Approximate values from a learned model for possibly hypothetical materials (not calculations).

Mn12Be17 (space group I-43m) / ML-r²SCAN / volume dependence of the magnetic moment, ∂ln m/∂ln V 1.32
YIr3Mg2 (space group P6/mmm, #191) / ML-r²SCAN / volume dependence of the magnetic moment, ∂ln m/∂ln V 3.85
farringtonite-type MgCo2(PO4)2 / ML-r²SCAN+U / volume dependence of the magnetic moment, ∂ln m/∂ln V 0.03
Mn4CoIrSi2 (space group P-4m2) / ML-r²SCAN / volume dependence of the magnetic moment, ∂ln m/∂ln V 1.22